Note: every value here is a machine-learned estimate of the named method's result; none was calculated or measured. Some random noise has been added.

Method: ML-estimated r2SCAN; property: relaxed work of adhesion; structure: the interface between Rh(001) and BaWO4(001) (scheelite structure) containing Mn at a dose of 6.3e14 cm^-2 (remark: not checked against measurements); value: 0.92 J/m².
At the ML-estimated r2SCAN level, the impurity-modified work of separation for an overlayer of Pd(111) on SrSnO3(001) (orthorhombic perovskite structure) with 5.4 atoms/nm² of C at the buried interface (remark: not checked against measurements) is about 2.0 J/m².
The total binding energy (fully separated minus clustered, neutral charge states throughout) obtained with ML-estimated HSE06 for a vacancy decorated with one C and two Sn on adjacent substitutional sites in silicon is 2.1 eV.
System: the Bi(0001)-on-wurtzite-type GaN(10-10) interface carrying H at an areal density of 7.6 nm^-2 (remark: this method failed its lab check); functional: ML-estimated r2SCAN+rVV10; separation energy per unit area (after relaxation, impurity kept on the side that minimizes the energy): 0.3 J/m2.
The ML-estimated r2SCAN number for the segregation energy per atom (most stable interface position minus a position inside the semiconductor) of Ni at an interstitial site where amorphous Sc0.8Y0.2O1.5 meets Si(001) (remark: an idealized interface; a learned potential made the glass) is about 0.13 eV.
If you need the pair binding energy for the Mn_Ti substitutional defect with an empty O lattice site as its nearest neighbour in TiO2 (I41/amd) (remark: all defects neutral), ML-estimated HSE06 gives 2.4 eV.
System: the Au-on-In substitution next to the Ta interstitial in crystalline InGaZnO4, with Ga and Zn ordered in rows; functional: ML-estimated HSE06; pair binding energy (neutral charge states, negative if unbound): about 4.8 eV.
The ML-estimated HSE06 prediction for the binding energy (cost of moving the two defects far apart, all species neutral) of a pair of adjacent defects in Si comprising an extra Hf atom between lattice sites and H on the Si sublattice is about 3.0 eV.
We report the ML-estimated r2SCAN best-site segregation energy for interstitial W located at the Ge(111)/Li (bcc) boundary (remark: an idealized interface) as -2.4 eV.
We consider an interface holding 4.1 atoms/nm² of C between Zn(0001) and Ti-ended Ti5Si3(10-11) (Mn5Si3 structure) (remark: this method has passed no lab check, and failed one on pairs that react), for which the ML-estimated r2SCAN+rVV10 impurity-modified work of separation is about 1.7 J/m2.
Here the incremental interstitial binding energy for the W interstitial trapped by a monovacancy with one Ga substituted in its first shell in germanium (remark: all defects neutral) is given by ML-estimated HSE06 as about 3.67 eV.
For the Ru_i defect in the first coordination shell of Ta on the Si sublattice in SiGe (F-43m), the ML-estimated HSE06 neutral-pair binding energy (positive when the pair is more stable than its separate neutral parts) is 1.9 eV.
In the case of substitutional In on the Si site directly beside the Na_i defect in SiGe (F-43m), the defect binding energy (pair and separate parts all uncharged, positive means bound) from ML-estimated HSE06 is 1.69 eV.
ML-estimated HSE06 predicts the binding energy (cost of moving the two defects far apart, all species neutral) for one Br atom in place of a host C atom adjacent to substitutional Se on the C site in SiC (P63mc) to be -0.22 eV.
Using ML-estimated HSE06, we find that the binding energy (drop in energy from two distant neutral defects to one neutral pair) for substitutional Ti on the W site and the Al interstitial on neighbouring sites in WSe2 (P63/mmc) is 1.40 eV.
Note that the ML-estimated r2SCAN+rVV10 relaxed work of separation for the interface between Ba(110) and N-ended Ti3AlN(001) (antiperovskite structure) containing 6.7e14 atoms/cm² of H (remark: this method has passed no lab check, and failed one on pairs that react) is 1.4 J/m².
In the ML-estimated r2SCAN description of the Hf_i defect at the interface that Ge(001) forms with Ca5Si3 (remark: an idealized interface), the dopant segregation energy is -3.0 eV.
At the ML-estimated r2SCAN level, the bulk-to-interface transfer energy (dopant energy at the best interface site minus that in the semiconductor) for an interface between YTe and Si(111) containing an interstitial F atom (remark: an idealized interface) is -3.2 eV.
